Formula, Space group, Functional, Estimated band-gap energy [eV]
Li3InAs2, P42/nmc, ML-DFT-HSE06, 1.30